Provenance: each value below was estimated by a machine-learned model emulating the named method, and none was calculated or measured. Some random noise has been added.

Next is Sb on a host lattice site at the interface of SiGe (001) with an overlayer of C49-TiSi2 (remark: an idealized interface), where ML-predicted r2SCAN meta-GGA puts the interfacial dopant segregation energy at -1.1 eV.
The pairing energy for neutral defects (isolated defects minus complex) obtained with ML-predicted HSE06 hybrid DFT for a Sc–Ru defect pair (Sc_Si–Ru_Ge) in zinc-blende SiGe (an ordered alloy) is about 0.85 eV.
The table lists the ML-predicted r2SCAN meta-GGA relaxed interfacial work of separation for Ag (111) on LaGaO3 (010) with B impurities at 6.6e14 cm⁻² between them (remark: not checked against measurements) as 0.7 J/m².
Q: What is the ML-predicted r2SCAN meta-GGA best-site segregation energy for the N_i defect at the interface of Ge (001) with an overlayer of Lu3Si5 (remark: an idealized interface)? A: about -2.86 eV.
In the case of a complex of zinc in an interstitial position and an aluminum-for-tungsten substitution in 2H-WS2 (P63/mmc), the binding energy of the complex (energy cost of separating the pair) for neutral pair from neutral constituents from ML-predicted HSE06 hybrid DFT is about 2.2 eV.
For a system consisting of the complex formed when vanadium at an interstitial site joins a complex of one vacancy and two Se on adjoining lattice sites in silicon (Si), the ML-predicted HSE06 hybrid DFT attachment energy (one extra neutral interstitial joining a neutral cluster, positive if bound) is about 2.1 eV.
Note that the ML-predicted HSE06 hybrid DFT pairing energy for neutral defects (positive if bound) for a pair made of a boron interstitial defect and a substitutional nitrogen impurity in Ge (germanium) is 3.9 eV.
Evaluating the interfacial work of separation for the Ti (0001)-on-VSi-terminated V3Si (001) interface carrying O at a coverage of 0.60 ML (remark: not checked against measurements) with ML-predicted r2SCAN meta-GGA gives about 2.65 J/m².
